Surrogate-model predictions

Calculations on C on Ga's site next to interstitial Li in wurtzite GaN [P63mc] with ML-HSE06 yield an association energy (C_Ga[+1] + Liᵢ[+1] + e⁻ -> (C_Ga-Liᵢ)[+1], positive = bound) of 0.66 eV.
With ML-estimated HSE06, we obtain for the In_Hf-Sc_Hf associate in ferroelectric orthorhombic hafnium(IV) oxide an association energy (In_Hf[0] + Sc_Hf[+1] -> (In_Hf-Sc_Hf)[+1], positive = bound) of 0.75 eV.